Estimated by a model fitted to DFT

* hexagonal La2O3, complex of Si replacing La and Be replacing La (Si(La)–Be(La)): ML-predicted DFT-HSE06 (remark: shallow levels aren't counted) charge-state transition level (2+/0) referenced to the VBM 1.12 eV
* bixbyite In2O3 in Ia-3, complex of Se replacing O and Mg replacing In (Se(O)–Mg(In)): ML-DFT-HSE06 (remark: shallow levels aren't counted) charge-state transition level (+/-) referenced to the VBM 1.96 eV
* ceria (CeO2) in Fm-3m, Al on Ce's site next to Ca on Ce's site: estimated DFT-HSE06 (remark: shallow levels aren't counted) charge-state transition level (-/3-) referenced to the VBM 1.41 eV
* ordered Hf0.5Zr0.5O2 in Pc, hafnium divacancy (V(Hf)–V(Hf)), atomically ordered alloy: surrogate DFT-HSE06 (remark: shallow levels aren't counted) charge-state transition level (-/2-) referenced to the VBM 1.6 eV
* wurtzite AlN, complex of Ni at an interstitial site and Ge replacing Al (Ni(i)–Ge(Al)): surrogate DFT-HSE06 (remark: shallow levels aren't counted) charge-state transition level (3+/2+) referenced to the VBM 0.4 eV
* rutile GeO2 in P42/mnm, Ba on Ge's site next to Mg on Ge's site: ML-predicted DFT-HSE06 (remark: shallow levels aren't counted) charge-state transition level (2+/+) referenced to the VBM 0.13 eV
* cubic Y2O3, complex of F at an interstitial site and Ca replacing Y (F(i)–Ca(Y)): ML-DFT-HSE06 (remark: shallow levels aren't counted) charge-state transition level (-/2-) referenced to the VBM 1.65 eV
* diamond cubic Si, complex of vanadium at an interstitial site and substitutional Se: ML-DFT-HSE06 (remark: shallow levels aren't counted) charge-state transition level (+/0) referenced to the VBM 0.97 eV
* anatase TiO2, complex of Cl at an interstitial site and Y replacing Ti (Cl(i)–Y(Ti)): surrogate DFT-HSE06 (remark: shallow levels aren't counted) charge-state transition level (+/0) referenced to the VBM 0.96 eV
* sapphire (Al2O3), complex of Li at an interstitial site and C replacing O (Li(i)–C(O)): ML-estimated DFT-HSE06 (remark: shallow levels aren't counted) charge-state transition level (3+/+) referenced to the VBM 2.47 eV
* 4H-SiC in P63mc, Si on C's site next to Zn on C's site: surrogate DFT-HSE06 (remark: shallow levels aren't counted) charge-state transition level (2+/+) referenced to the VBM 0.57 eV
* zincblende BN, complex of O at an interstitial site and Ca replacing B (O(i)–Ca(B)): ML-estimated DFT-HSE06 (remark: shallow levels aren't counted) charge-state transition level (+/0) referenced to the VBM 0.78 eV
* MgO in Fm-3m, complex of Co at an interstitial site and Ga replacing Mg (Co(i)–Ga(Mg)): ML-DFT-HSE06 (remark: shallow levels aren't counted) charge-state transition level (3+/2+) referenced to the VBM 2.54 eV
* zincblende InP, complex of Mg replacing In and As replacing In (Mg(In)–As(In)): surrogate DFT-HSE06 (remark: shallow levels aren't counted) charge-state transition level (+/0) referenced to the VBM 0.87 eV
* HfSiO4 in I41/amd, complex of Cl at an interstitial site and Zn replacing Si (Cl(i)–Zn(Si)): estimated DFT-HSE06 (remark: shallow levels aren't counted) charge-state transition level (2-/3-) referenced to the VBM 4.8 eV
* zincblende Si0.5Ge0.5 in F-43m, complex of Mg replacing Si and B replacing Ge (Mg(Si)–B(Ge)), atomically ordered alloy: ML-DFT-HSE06 (remark: shallow levels aren't counted) charge-state transition level (0/-) referenced to the VBM 0.09 eV
* α-quartz SiO2, complex of Cu at an interstitial site and Ge replacing Si (Cu(i)–Ge(Si)): ML-predicted DFT-HSE06 (remark: shallow levels aren't counted) charge-state transition level (+/-) referenced to the VBM 5.02 eV
* Si2N2O in Cmc21, In on Si's site next to a vacancy of N: surrogate DFT-HSE06 (remark: shallow levels aren't counted) charge-state transition level (0/-) referenced to the VBM 4.04 eV
* C in Fd-3m, complex of substitutional Ti and substitutional In (Ti(C)–In(C)): ML-DFT-HSE06 (remark: shallow levels aren't counted) charge-state transition level (-/2-) referenced to the VBM 5.28 eV
* HfO2 in Pca21, complex of F at an interstitial site and C replacing Hf (F(i)–C(Hf)): ML-predicted DFT-HSE06 (remark: shallow levels aren't counted) charge-state transition level (3-/5-) referenced to the VBM 5.28 eV
* β-Ga2O3 in C2/m, complex of Zn replacing Ga and Te replacing O (Zn(Ga)–Te(O)): ML-predicted DFT-HSE06 (remark: shallow levels aren't counted) charge-state transition level (+/-) referenced to the VBM 2.13 eV
* antiferrodistortive TiSrO3, complex of F at an interstitial site and Be replacing Sr (F(i)–Be(Sr)): ML-estimated DFT-HSE06 (remark: shallow levels aren't counted) charge-state transition level (0/-) referenced to the VBM 0.84 eV
* 2H-WSe2, complex of F at an interstitial site and N replacing Se (F(i)–N(Se)): estimated DFT-HSE06 (remark: shallow levels aren't counted) charge-state transition level (0/-) referenced to the VBM 0.13 eV
* wurtzite ZnO in P63mc, Te on O's site next to interstitial Co: surrogate DFT-HSE06 (remark: shallow levels aren't counted) charge-state transition level (2+/+) referenced to the VBM 1.36 eV